InGa₂N₃ (space group No. 146) by ML-r2SCAN, quasi-harmonic to first order -> direction-averaged linear expansion coefficient αL(300 K) computed with the r2SCAN functional 4 ppm/K
Mg (space group No. 194), phosphorus dissolved at low concentration by ML-r2SCAN meta-GGA -> heat of solution ΔH_sol from the pure element -0.6 eV
amorphous Si₀.₅Al₀.₅OxNy (N/(N+O) = 0.41) by ML-r2SCAN+rVV10 (remark: a learned potential made the glass) -> energy of formation -2.2 eV per atom
TiIr₃ deposited on O-terminated diamond (110) by ML-r2SCAN with HSE06 band edges (remark: this method failed a lab check) -> n-SBH 3.6 eV
B₂₃Co₄₄Fe₂₆Si₇ glass by ML-r2SCAN meta-GGA (remark: a learned potential made the glass) -> ρ 7.6 g/cm^3
amorphous S₄₁Sb₁₇Te₄₂ by ML-r2SCAN with HSE06's shift (remark: a learned potential made the glass; this method failed a lab check) -> estimated optical gap E_opt from Tauc extrapolation 0.8 eV
Ca9Ga8SiSe4S18 (space group P4/nnc) by ML-r2SCAN+rVV10 -> average lattice thermal conductivity κL at room temperature without isotope scattering (Boltzmann transport equation, r2SCAN) 1.3 W m⁻¹ K⁻¹
Bi₂(SeO₃)₃ (space group No. 14), Mg(Bi) center, in the growth limit that most favours this defect by ML-r2SCAN with HSE06 band edges (remark: further charges may be stable) -> formation energy with the Fermi level at midgap 0.6 eV
amorphous Sb15Ge85 by ML-r2SCAN+D3 (remark: a learned potential made the glass) -> ΔEf -0.1 eV per atom
Zr₂SiTe₇ (space group No. 156) by ML-r2SCAN+rVV10 -> shear modulus of elasticity 15 GPa
HfZrCoS (space group No. 186) by ML-r2SCAN meta-GGA -> ωp 2.4 eV
C12H6N4O2S (space group P-1) by ML-HSE06 hybrid DFT -> estimated bandgap 2.4 eV